Calculated results with some random noise added

At the approximate HSE06 hybrid DFT level, Ba_{Hf}–Liᵢ in m-hafnium dioxide (remark: at or just beyond a band edge in HSE06) shows a (−3/−1) defect level above the top of the valence band of 5.45 eV.
According to approximate HSE06 hybrid DFT, interstitial H next to interstitial H in ZrSiO4 (I41/amd) has a (−2/0) defect level below the bottom of the conduction band of 0.89 eV.
According to approximate HSE06 hybrid DFT, Cl_{O}–Ta_{Zr} in monoclinic zirconium oxide has a (0/+1) defect level above the top of the valence band of 4.36 eV.
At the approximate r2SCAN meta-GGA level, chromium hopping between interstitial positions in hexagonal lanthanum(III) oxide (P3̄m1) (3+ charge state, unpaired electrons: 3) (remark: The lowest form's or the saddle's largest moves, in the smaller cell and then in HSE06, add up to over 0.8 Å, so HSE06's value is less sure) shows a migration energy in the (0 0 1) plane of 1.31 eV.
At the approximate r2SCAN meta-GGA level, tin hopping between interstitial positions in 4H-carborundum (P6₃mc) (neutral charge state) (remark: r2SCAN's barrier changed by +0.55 eV from the smaller supercell to the larger, so it may not be converged in the cell's size) shows a migration energy in the (0 0 1) plane of 2.73 eV.
At the approximate HSE06 hybrid DFT level, P_{Te}–Va_{Cd} in cadmium(II) telluride (CdTe) (remark: P_Te–v_Cd(+3) can rearrange into a lower defect; the host may rearrange around P_Te–v_Cd(+1); P_Te–v_Cd can rearrange into a lower defect) shows a (+1/+3) defect level above the top of the valence band of 0.53 eV.
At the approximate HSE06 hybrid DFT level, In_{Si}–Va_{Si} in elemental silicon (Si) (remark: the host may rearrange around v_Si(-2)) shows a complex binding energy for Fermi energy at the conduction band edge (positive if bound) of 1.23 eV.
At the approximate HSE06 hybrid DFT level, C_{Si}–Hᵢ in low quartz (silicon dioxide) shows a complex binding energy for (C_{Si}–Hᵢ) (q = +1) formed from C_{Si} (q = 0) + Hᵢ (q = +1) (positive if bound) of 1.14 eV.
According to approximate HSE06 hybrid DFT, Ge on Y's site next to Hf on Y's site in cubic Y2O3 (Ia-3) has a complex binding energy for (Ge_{Y}–Hf_{Y}) (q = +2) formed from Ge_{Y} (q = +1) + Hf_{Y} (q = +1) (positive if bound) of -0.33 eV.
At the approximate HSE06 hybrid DFT level, Si_{Ga}–Oᵢ in monoclinic indium gallium zinc oxide (InGaZnO₄) (P2/m) (chemically ordered alloy) shows a complex binding energy for (Si_{Ga}–Oᵢ) (q = +2) formed from Si_{Ga} (q = +1) + Oᵢ (q = +1) (positive if bound) of -0.78 eV.
At the approximate HSE06 hybrid DFT level, Si_{Al}–Va_{N} in aluminium nitride (AlN) shows a complex binding energy for (Si_{Al}–Va_{N}) (q = -1) formed from Si_{Al} (q = +1) + Va_{N} (q = -2) (positive if bound) of 1.79 eV.
At the approximate HSE06 hybrid DFT level, Al_{Si}–Al_{Si} in beta-trisilicon tetranitride shows a complex binding energy for (Al_{Si}–Al_{Si}) (q = 0) formed from Al_{Si} (q = 0) + Al_{Si} (q = 0) (positive if bound) of 0.07 eV.
At the approximate r2SCAN meta-GGA level, zinc hopping between interstitial positions in fluorite-type calcium difluoride (Fm3̄m) (neutral charge state) shows a three-dimensional migration energy of 1.31 eV.
According to approximate HSE06 hybrid DFT, N_{O}–Sr_{La} in rhombohedral perovskite lanthanum aluminum oxide (remark: the host may rearrange around N_O–Sr_La(+1)) has a (+1/+2) defect level above the top of the valence band of 1.64 eV.
At the approximate r2SCAN meta-GGA level, the aluminum–vacancy pair moving on the zinc sublattice in zinc(II) oxide (ZnO) (1- charge state) shows a migration energy in the (0 0 1) plane of 2.08 eV.
At the approximate HSE06 hybrid DFT level, Ga_{Hf}–Sr_{Hf} in monoclinic ordered Hf₀.₅Zr₀.₅O₂ (Pc) (chemically ordered alloy) (remark: the host may rearrange around Ga_Hf–Sr_Hf(0); the host may rearrange around Ga_Hf–Sr_Hf(-1)) shows a (−1/0) defect level above the top of the valence band of 0.99 eV.
At the approximate HSE06 hybrid DFT level, C_{Ga}–Fᵢ in gallium(III) nitride (GaN) (remark: C_Ga–F_i can rearrange into a lower defect; F_i can rearrange into a lower defect) shows a complex binding energy for Fermi energy at mid-gap (positive if bound) of 1.69 eV.
At the approximate r2SCAN meta-GGA level, phosphorus hopping between interstitial positions in bixbyite scandium(III) oxide (Ia3̄) (5+ charge state) (remark: r2SCAN's barrier changed by -0.66 eV from the smaller supercell to the larger, so it may not be converged in the cell's size) shows a three-dimensional migration energy of 2.03 eV.
At the approximate HSE06 hybrid DFT level, Va_{B}–Hᵢ in h-boron nitride (P6₃/mmc) shows a (−2/−1) defect level above the top of the valence band of 3.37 eV.
At the approximate r2SCAN meta-GGA level, hydrogen hopping between interstitial positions in bulk 2H-tungsten disulphide (P6₃/mmc) (1+ charge state) shows a migration energy in the (0 0 1) plane of 0.47 eV.
According to approximate r2SCAN meta-GGA, manganese hopping between interstitial positions in gallium(III) antimonide (GaSb) (2+ charge state, unpaired electrons: 5) has a three-dimensional migration energy of 0.07 eV.
According to approximate HSE06 hybrid DFT, N_{O}–N_{O} in magnesia (MgO) (remark: N_O–N_O(+4) may not be converged) has a (+3/+4) defect level below the bottom of the conduction band of 6.12 eV.
At the approximate HSE06 hybrid DFT level, Sn_{Ga}–Sn_{Ga} in gallium(III) arsenide (GaAs) shows a complex binding energy for Fermi energy at mid-gap (positive if bound) of -0.02 eV.
According to approximate HSE06 hybrid DFT, F_{O}–Ti_{Al} in alpha-aluminium oxide has a complex binding energy for (F_{O}–Ti_{Al}) (q = +2) formed from F_{O} (q = +1) + Ti_{Al} (q = +1) (positive if bound) of -0.52 eV.